Estimated by a model fitted to DFT

crystal & space group & case & method & migration barrier [eV] \\
\hline
GeO2 & P42/mnm & Ga migration by the interstitial mechanism, rutile, charge +1 & surrogate r²SCAN & 0.52 \\